About these data: all values are estimated by a machine-learned model of the named method and are neither calculated nor measured. Some random noise has been added.

Within the surrogate r2SCAN+rVV10 approximation, the work of adhesion (energy per area to part the interface into relaxed surfaces, leaving the impurity where the energy is lower) for the interface between Pt(111) and IrO2(110) containing S at 7.5 atoms per nm² (remark: this method has passed no lab check, and failed one on pairs that react) takes the value 1.15 J/m².
Result for the (Co_Ga–S_P) defect complex in 3C-GaP, surrogate DFT-HSE06 level, pair binding energy for neutral defects (isolated defects minus complex): 0.54 eV.
Evaluating the interfacial dopant segregation energy for the CoSi/Ge(001) heterointerface hosting one Li atom in an interstitial position (remark: an idealized interface) with surrogate DFT-r2SCAN gives -1.0 eV.
The surrogate DFT-r2SCAN data give the film-substrate work of separation (including relaxation, with the impurity remaining on the surface where it is more stable) for a film of Cu(111) on baddeleyite-structured HfO2(-111) with 9.2e14 atoms/cm² of C at the interface (remark: not checked against measurements) as 0.0 J/m².
Our surrogate DFT-HSE06 estimate of the pairing energy (positive if bound) for neutral pair from neutral constituents for the tantalum–niobium complex (Ta_i–Nb_Ge) in diamond-cubic Ge (#227) is about 2.2 eV.
